- Mo₂Co₂H (Cmce, No. 64): ML-DFT (r2SCAN) bulk modulus B 245 GPa
- ZrTaTe₄ (C2/m, No. 12): ML-r²SCAN+rVV10 bulk modulus B 32.8 GPa